Predictions of a model fitted to DFT for materials that may not exist

| formula | space group | case | theory | remark | result |
|---|---|---|---|---|---|
| YSF | P63/mmc | - | ML-DFT-r2SCAN | - | conduction-band effective mass 0.65 mₑ |
| amorphous In-doped GeO2 (11 cation % In) | - | - | ML-r2SCAN with HSE06's shift | a learned potential made the glass; this method failed a lab check | estimated Tauc gap 4.28 eV |
| LaY2Ge6 | P6/mmm | - | ML-DFT-r2SCAN | - | bare plasma frequency ωpl 5.16 eV |
| Ru | P63/mmc | dilute Cr solute | ML-DFT-r2SCAN | - | heat of solution with respect to the pure elemental solute 0.19 eV |
| Sr2TiZnH2O6(011) | P2_1/c | - | ML-DFT-r2SCAN | - | γ_surf 0.77 J/m^2 |
| AlSiTe3 bilayer | - | - | ML-r2SCAN+rVV10 | this method failed a lab check | reversible work of separation per unit interface area 0.246 J/m^2 |
| PdAs2 on H-terminated diamond(001) | - | - | ML-r2SCAN with HSE06 band edges | this method failed a lab check | n-type Schottky barrier 4.91 eV |
| Rh (111) deposited on MgF2 (101) | - | - | ML-r2SCAN+rVV10 | this method failed a lab check | interfacial cleavage energy 0.62 J/m^2 |
| TiV2(0001) | P-3m1 | - | ML-DFT-r2SCAN | - | electron work function 3.59 eV |
| Na2U2PBr6F6 | C2 | - | ML-r2SCAN+rVV10 | - | hole effective mass 22.7 mₑ |
| La2(CN2)3 | C2/c | - | ML-DFT-r2SCAN | - | clamped-ion permittivity ε∞ computed with the r2SCAN functional 4.24 |
| a-Bi19.5Al10.3Hf8.4O61.7 | - | - | ML-r2SCAN+rVV10 | a learned potential made the glass | density 7.73 g/cc |
| amorphous As37Ge7Ga56 | - | - | ML-r2SCAN+D3 | a learned potential made the glass | ΔE_form -0.38 eV per atom |
| Ca9In3O2(001) | C2/m | - | ML-DFT-r2SCAN | - | γ_surf 0.73 J/m^2 |
| MoSe2 | P6_3/mmc | Gd_Mo center, optimal growth conditions for forming the defect | ML-r2SCAN+rVV10 with HSE06 band edges | further charges may be stable | defect formation energy at mid-gap 3.42 eV |
| TmAcO3 | Pnma | - | ML-DFT-r2SCAN | - | hole effective mass 1.94 mₑ |